Surrogate-model predictions (not simulated directly).

[ML-r2SCAN meta-GGA] (110) Cu(BF4)F surface in C2/c, from the bulk band edges: ionization energy = 8.89 eV
[ML-HSE06 hybrid DFT] (20-1) Tl3BiF6 surface in C2/m, from the bulk band edges: ionization energy = 6.20 eV
[ML-r2SCAN meta-GGA] (01-12) Ba6Y2W3O18 surface in R-3m, from the bulk band edges: ionization energy = 4.40 eV
[ML-r2SCAN meta-GGA] KScO2 in R-3m, (0001) surface, from the bulk band edges: ionization energy = 1.81 eV
[ML-r2SCAN+U] Sr2Ca3Zn5Ni5P10O40 in C2/c, (101) surface, from the bulk band edges: ionization energy = 6.95 eV
[ML-r2SCAN meta-GGA] ScAl2N3 in Cmc21, (110) surface, from the bulk band edges: ionization energy = 5.10 eV
[ML-HSE06 hybrid DFT] CdRaTi2O6 in I4mm, (110) surface, from the bulk band edges: ionization energy = 5.89 eV
[ML-HSE06 hybrid DFT] (10-10) LaScN2 surface in P63/mmc, from the bulk band edges: ionization energy = 3.09 eV